## amorphous Co58Ni28Ta14
ML-DFT (r2SCAN) results
remark: a learned potential made the glass; the modulus is about 15% above a fully relaxed glass's
E: 159 GPa

## amorphous Ti44Si28Ni28
ML-DFT (r2SCAN) results
remark: a learned potential made the glass; the modulus is about 15% above a fully relaxed glass's
E: 149 GPa